A fitted model's guesses for real and hypothetical materials (not simulated directly):

Within ML-r2SCAN, Co25 Si12 Ti6 Zn3 (space group P2_1/m) is found to have an elastic constant (C13) of 126 GPa.
Within ML-r2SCAN+rVV10, ordered Cd0.5Zn0.5GeAs2 (space group I-4) is found to have an elastic constant (C13) of 50 GPa.
ordered Y3PTe1.5Se0.5 (space group C2/m) was studied in ML-r2SCAN+rVV10, where its elastic constant (C13) equals 51 GPa.
Mg8AgTa2 (space group P4/mmm) was studied in ML-r2SCAN, where its elastic constant (C13) equals 45 GPa.
Within ML-r2SCAN, Hf3 Sc1 Si8 (space group P3m1) is found to have an elastic constant (C13) of 63 GPa.
Within ML-r2SCAN+rVV10, In4BiTe4AuO4 (space group P-1) is found to have an elastic constant (C13) of 28 GPa.
Al2 O14 P4 Ra1 (space group P-1) was studied in ML-r2SCAN, where its elastic constant (C13) equals 38 GPa.
Ga1 Ni5 Te1 (space group P4/mmm) was studied in ML-r2SCAN, where its elastic constant (C13) equals 140 GPa.
As1 Ge1 Ni5 (space group P4/mmm) was studied in ML-r2SCAN, where its elastic constant (C13) equals 165 GPa.
Am1 Na1 S3 Ti1 (space group P2_1/m) was studied in ML-r2SCAN, where its elastic constant (C13) equals 31 GPa.
Within ML-r2SCAN, Nb3AgC2 (space group P63/mmc) is found to have an elastic constant (C13) of 128 GPa.
Within ML-r2SCAN, Cr3 La4 Sr1 (space group Pmm2) is found to have an elastic constant (C13) of 17 GPa.